Surrogate-model predictions

{"compound": "Pm-3m LaSn3 (111) on a R-3m KYS2 (0001) substrate", "method": "ML-predicted r2SCAN+rVV10", "remark": "this method failed a lab check: work of separation", "work of separation [J/m²]": 0.23}